Neural-network predictions for real and hypothetical materials:

Formula, Symmetry, Theory, Remark, Result
Pt5Mg4Al, "P4/mmm, #123", ML-r2SCAN meta-GGA, -, E_form -0.97 eV atom⁻¹
GaN/In0.0625Al0.625Ga0.3125N heterojunction on a (0001) In0.3125Ga0.6875N substrate, -, ML-HSE06 + spin-orbit coupling, this method failed a lab check, VBO (GaN relative to In0.0625Al0.625Ga0.3125N) 0.30 eV
BL CdCl2, -, ML-r²SCAN+rVV10, this method failed a lab check, separation energy per unit area 0.181 J/m²
CaO (100) [Fm-3m] on a SnWO4 (010) [Pnna] substrate, -, ML-r²SCAN+rVV10, this method failed a lab check, work of separation per unit area 0.46 J/m²
1L-phosphorene/Cd (0001) interface, -, ML-r²SCAN+rVV10 with HSE06 band edges, this method failed a lab check, electron injection barrier 0.28 eV
film of SiGe (110) [F-43m] on PdS (110) [P4_2/m], -, ML-r²SCAN+rVV10 with HSE06 band edges, -, VBO (SiGe relative to PdS) 0.82 eV
SrAg4Al2(110) surface, "I4/mmm, #139", ML-RPBE, -, DFT (RPBE) adsorption energy for S* -1.79 eV
"C (100) [Fd-3m] on a Mg3NF3 (100) [Pm-3m] substrate, lattice match 2", -, ML-r²SCAN+rVV10, this method failed a lab check, work of separation per unit area 1.61 J/m²
CrBr2, C2/m, ML-r²SCAN+rVV10, without LO-TO splitting, highest Γ-point phonon frequency 274 cm-1
CaSr2(AsO4)2, "R-3m, #166", ML-r2SCAN meta-GGA, -, hole effective mass mp* 3.7 m_e
LaNb2Ga7Bi6, "P2_1/m, #11", ML-r2SCAN meta-GGA, -, estimated energy gap 0.00 eV
LiPr2NbO6, "P2_1/c, #14", ML-r²SCANh, -, ion-clamped dielectric constant 4.28
amorphous Si69Mg28Sr3 oxynitride with 11% N, -, an ML model of a learned potential, -, mass density ρm 2.60 g/cm³
CaB4O7, "Pnma, #62", ML-r2SCAN meta-GGA, -, rigidity modulus 126 GPa
CdB2PO6, C2/m, ML-r²SCAN+U, -, E_form -2.23 eV atom⁻¹
ZnBeReMoN4, "P1, #1", ML-r2SCAN meta-GGA, -, E_form -0.48 eV atom⁻¹